tetragonal BaThIr4Ge4 (P4/mmm, tetragonal) by ML-r2SCAN -> plasmonic figure of merit −ε′/ε″ at 633 nm 0.0
orthorhombic MoYRuIr (Pmmm, orthorhombic) by ML-r2SCAN -> plasmonic figure of merit −ε′/ε″ at 633 nm 0.1
orthorhombic Pd3Zn2Si (Cmmm, orthorhombic) by ML-r2SCAN -> plasmonic figure of merit −ε′/ε″ at 633 nm 1.7
Ba5Mg3 (P4/mmm) by ML-r2SCAN -> plasmonic figure of merit −ε′/ε″ at 633 nm 0.4